Y4Zr3O12 (P-1) by ML-HSE06 → high-frequency dielectric constant 4.0
Tb2IrGe3 (Pnma) by ML-r²SCAN → plasma energy ħω_p 2.5 eV
glassy Ti50P50 (2.416 g/cm3) by ML-r²SCAN+rVV10 (remark: a learned potential made the glass) → formation energy E_f -0.9 eV per atom
ZnSO3·5H2O (P1) by ML-r²SCAN+rVV10 → B_0 35 GPa
ZrZn contact on Ga2AsP(110) by ML-r²SCAN → interface energy E_int -0.2 J/m²
Cd0.375Mg0.625Te/Zn0.3125Mg0.6875Te on Zn0.125Cd0.875Te(001) by ML-HSE06 with spin–orbit coupling (remark: this method failed a lab check) → valence band offset (first layer relative to the second layer) 0.0 eV
VAu (P4/mmm), (103) surface plane by ML-r²SCAN → work function φ 4.3 eV
ordered ScGa0.5Al0.5 (Pmma) by ML-r²SCAN → direction-averaged coefficient of linear thermal expansion (CLTE) at 300 K 13 ppm/K
CaWO4 (I41/a), interstitial H by ML-r²SCAN with HSE06 band edges (remark: further charges may be stable) → (-/0) acceptor level above the valence band 4.6 eV
NbO3 (P21/m), at 300 kelvin by ML-r²SCAN+rVV10 → lattice contribution to thermal conductivity in the isotopically pure limit 9 W/(m·K)
GaSe(0001) (P-6m2) grown on CdCS3(10-14) (R-3c) by ML-r²SCAN+rVV10 (remark: this method failed a lab check) → interfacial work of separation 0.2 J/m²
IrSbSe (P213), As on Se's site by ML-HSE06 (remark: further charges may be stable) → (-/0) acceptor level above the valence band 0.1 eV
glassy 47HfO2-24BaO-17WO3-12GeO2 (mol%) by ML-r²SCAN+rVV10 (remark: a learned potential made the glass) → formation energy E_f -3.1 eV per atom
Sr0.5Ca0.5Zr0.75Ti0.25O3/CaZrO3 heterojunction, (001) orientation, at the in-plane lattice constant of SrTiO3 by an ML model of a dielectric-dependent hybrid with spin–orbit coupling (remark: this method failed a lab check) → valence band offset (first layer relative to the second layer) 0.1 eV
DyOI (P4/nmm) by ML-r²SCAN → average electron effective mass 1.9 m_0
Ba2LaInSe4 (P2/m), (001) surface plane by ML-r²SCAN → ionisation energy 3.0 eV